formula  symmetry  system  theory  remark  result
Si₄Bi₄Sb₃AsO₂₄  P3  N at the O position (NO), growth conditions giving the lowest defect formation energy  ML-r2SCAN with HSE06 band edges  further charges may be stable  formation energy with the Fermi level at midgap 3.73 eV
C₂₂H₂₀N₆O₁₀Zn  P1̄  -  ML-r2SCAN+rVV10  -  hole effective mass 11.1 m0
CsVS₃  Immm  -  ML-HSE06  -  estimated energy gap 1.25 eV
Yb₃Ir(ZrO₃)₄(12̄1) surface  P1̄  -  an ML model of the study of adsorption in HSE06 (starting from r2SCAN's structures)  -  hydrogen adsorption energy calculated with the HSE06 hybrid functional -1.19 eV
Hf2MgC  P63/mmc  -  ML-r²SCAN  -  intrinsic resistivity at 300 K 20.5 micro-ohm cm
Mn₇Se₈  C2/m  -  ML-r2SCAN+D4  -  incompressibility 59 GPa
V2ReRh  P42/mmc  -  ML-r²SCAN  -  incompressibility 272 GPa
crystalline Zr₃TiN₄ gate electrode on Al₂O₃  -  -  ML-r²SCAN  a learned potential made the glass; this method failed a lab check  gate electrode EWF 3.13 eV